A fitted model's guesses for known or invented materials (not simulated directly).

orthorhombic Ba3VSe5 (barium vanadium selenide) (Pnma, #62) / ML-r2SCAN+rVV10 / c_V(298 K) 0.25 J g⁻¹ K⁻¹
triclinic Cs2MnSbH12Ir2 (P-1, #2) / ML-DFT (r2SCAN) / c_V(298 K) 0.29 J g⁻¹ K⁻¹
HfSnSe4 (P2/m) / ML-r2SCAN+rVV10 / c_V(298 K) 0.23 J g⁻¹ K⁻¹
rhombohedral LiPF6 (R-3, #148) / ML-DFT (r2SCAN) / c_V(298 K) 1.0 J g⁻¹ K⁻¹
VO(SeO4) (Pnma) / ML-r2SCAN+U / c_V(298 K) 0.59 J g⁻¹ K⁻¹
tetragonal K2Ag2TiS4 (potassium silver titanium sulfide) (P4_2/mcm, #132) / ML-DFT (r2SCAN) / c_V(298 K) 0.45 J g⁻¹ K⁻¹
tetragonal Ba2BiNbO6 (barium bismuth niobium oxide) (I4/m, #87) / ML-DFT (r2SCAN) / c_V(298 K) 0.32 J g⁻¹ K⁻¹
orthorhombic AuLaOS (Cmme, #67) / ML-DFT (r2SCAN) / c_V(298 K) 0.23 J g⁻¹ K⁻¹
monoclinic YIn2GaS6 (yttrium indium gallium sulfide) (C2/c, #15) / ML-r2SCAN+rVV10 / c_V(298 K) 0.39 J g⁻¹ K⁻¹
cubic LaTcSi (lanthanum technetium silicide) (P-43m, #215) / ML-DFT (r2SCAN) / c_V(298 K) 0.26 J g⁻¹ K⁻¹
triclinic Cu14Al7Rb10Se2S8O21 (P1, #1) / ML-DFT (r2SCAN) / c_V(298 K) 0.47 J g⁻¹ K⁻¹
Ca3Mg2V8N18 (P-1) / ML-DFT (r2SCAN) / c_V(298 K) 0.66 J g⁻¹ K⁻¹
β-ZrNBr / ML-r2SCAN+rVV10 / c_V(298 K) 0.33 J g⁻¹ K⁻¹
monoclinic Tl2MnHfS4 (thallium manganese hafnium sulfide) (C2/c, #15) / ML-r2SCAN+rVV10 / c_V(298 K) 0.24 J g⁻¹ K⁻¹
tetragonal Lu2C2O7 (P4_32_12, #96) / ML-DFT (r2SCAN) / c_V(298 K) 0.37 J g⁻¹ K⁻¹
rhombohedral MgIr3Ag7 intermetallic (R-3c, #167) / ML-DFT (r2SCAN) / c_V(298 K) 0.19 J g⁻¹ K⁻¹
RhNbO4 (I41md) / ML-DFT (r2SCAN) / c_V(298 K) 0.42 J g⁻¹ K⁻¹
tetragonal SiGe3Au4Se6O2 (I-42d, #122) / ML-DFT (r2SCAN) / c_V(298 K) 0.23 J g⁻¹ K⁻¹
triclinic Fe2ScSe4 (iron scandium selenide) (P-1, #2) / ML-DFT (r2SCAN) / c_V(298 K) 0.35 J g⁻¹ K⁻¹
monoclinic OMgAlF6 (C2/c, #15) / ML-DFT (r2SCAN) / c_V(298 K) 1.0 J g⁻¹ K⁻¹
HfGeO4 (I41/amd) / ML-DFT (r2SCAN) / c_V(298 K) 0.35 J g⁻¹ K⁻¹
monoclinic CuAlCrO4 (copper aluminum chromium oxide) (C2/c, #15) / ML-r2SCAN+U / c_V(298 K) 0.60 J g⁻¹ K⁻¹
Zr3Nb2C5 (R-3m) / ML-DFT (r2SCAN) / c_V(298 K) 0.36 J g⁻¹ K⁻¹
monoclinic Hg3Ni6Be2MgTe12 (Cc, #9) / ML-r2SCAN+rVV10 / c_V(298 K) 0.22 J g⁻¹ K⁻¹
CaSc3Au4 (R-3m) / ML-DFT (r2SCAN) / c_V(298 K) 0.20 J g⁻¹ K⁻¹
monoclinic HgMnGa4Te8 (mercury manganese gallium telluride) (C2, #5) / ML-r2SCAN+rVV10 / c_V(298 K) 0.22 J g⁻¹ K⁻¹
BaLa2GeS5 (I4/mcm) / ML-DFT (r2SCAN) / c_V(298 K) 0.33 J g⁻¹ K⁻¹
monoclinic C12H14N4O2 (P2_1/c, #14) / ML-r2SCAN+U / c_V(298 K) 1.1 J g⁻¹ K⁻¹
ZrPt2Zn3 (P6/mmm) / ML-DFT (r2SCAN) / c_V(298 K) 0.21 J g⁻¹ K⁻¹
rhombohedral Hf2Al19Zn4Co7 intermetallic (R3, #146) / ML-DFT (r2SCAN) / c_V(298 K) 0.45 J g⁻¹ K⁻¹
monoclinic CSe2 (C2, #5) / ML-r2SCAN+rVV10 / c_V(298 K) 0.35 J g⁻¹ K⁻¹
monoclinic AgBiW2O8 (silver bismuth tungsten oxide) (C2/m, #12) / ML-DFT (r2SCAN) / c_V(298 K) 0.28 J g⁻¹ K⁻¹